# Machine-learning estimates for real and hypothetical materials

1. two-layer SbCl3 slab: ML-r2SCAN+rVV10 (remark: this method failed a lab check) work of separation 0.200 J/m²
2. two-layer VAgP2S6 slab: ML-r2SCAN+rVV10 (remark: this method failed a lab check) work of separation 0.249 J/m²
3. two-layer NbMoS4 slab: ML-r2SCAN+rVV10 (remark: this method failed a lab check) work of separation 0.379 J/m²
4. two-layer Ta3SI7 slab: ML-r2SCAN+rVV10 (remark: this method failed a lab check) work of separation 0.262 J/m²